{"formula": "melt-quenched amorphous Zr45N42Ta7W6", "xc": "ML-r2SCAN", "remark": "a learned potential made the glass", "ΔE_form [eV per atom]": -1.20}
{"formula": "amorphous Fe76P15Ca9", "xc": "ML-r2SCAN", "remark": "a learned potential made the glass; the modulus is about 15% above a fully relaxed glass's", "Young modulus [GPa]": 111}
{"formula": "Sc2SeS2", "sg": "Immm, No. 71", "case": "Cu atom occupying a Sc lattice site (CuSc), at the allowed chemical potentials that minimize its formation energy", "xc": "ML-r²SCAN with HSE06 band edges", "remark": "further charges may be stable", "formation energy (E_F = E_g/2) [eV]": 1.22}
{"formula": "Ga6Sn2HgTe9", "sg": "R-3m", "case": "neutral Ga vacancy, Ga-rich", "xc": "ML-r²SCAN+rVV10", "energy of formation [eV]": 1.04}
{"formula": "melt-quenched amorphous B87H8Si5 (ρ = 2.146 g/cm³)", "xc": "ML-r²SCAN+rVV10", "remark": "a learned potential made the glass", "Young modulus [GPa]": 252}
{"formula": "SrAl2ON2", "sg": "Cmc2_1, No. 36", "case": "(100) surface", "xc": "ML-r2SCAN", "surface energy [J m-2]": 1.33}
{"formula": "V3Sn deposited on Si (110)", "xc": "ML-r²SCAN with HSE06 band edges", "remark": "this method failed a lab check", "E_c − E_F at the interface [eV]": 0.38}
{"formula": "melt-quenched amorphous 84TiO2–16ZnO (mol%)", "xc": "ML-r2SCAN", "remark": "a learned potential made the glass", "static dielectric constant": 29.8}
{"formula": "melt-quenched amorphous 33.8Al2O3–49.6SiO2–16.5Ta2O5 (mol%)", "xc": "ML-r2SCAN", "remark": "a learned potential made the glass", "static dielectric constant": 7.5}
{"formula": "Pnnm RuSb2(101) on Fm-3m CaF2(111)", "xc": "ML-r²SCAN+rVV10", "remark": "this method failed a lab check", "work of separation per unit area [J m-2]": 0.42}
{"formula": "RhSi deposited on diamond (100)", "xc": "ML-r²SCAN with HSE06 band edges", "remark": "this method failed a lab check", "E_c − E_F at the interface [eV]": 4.64}
{"formula": "strontium hafnate (SrHfO3)", "sg": "I4/mcm, No. 140", "case": "interstitial Se atom (Se_{i})", "xc": "an ML model of the study of a defect (r²SCAN, against HSE06's band edges)", "remark": "further charges may be stable", "energy of formation of the defect with the Fermi energy at the gap centre, in the growth limit that favours it [eV]": 5.53}
{"formula": "Co4AgSb12", "sg": "Im-3, No. 204", "xc": "ML-r2SCAN", "plasma energy ħω_p [eV]": 2.34}
{"formula": "La9IrPd9Pb8Bi", "sg": "Imm2, No. 44", "case": "(031) surface", "xc": "ML-PBEsol", "surface energy [J m-2]": 0.98}
{"formula": "ZnGaSbTe", "sg": "R3m, No. 160", "xc": "ML-r²SCAN+rVV10", "CBM effective mass [m_0]": 0.071}
{"formula": "melt-quenched amorphous 46Nb2O5–40B2O3–14Na2O (mol%)", "xc": "ML-r2SCAN", "remark": "a learned potential made the glass", "static dielectric constant": 12.4}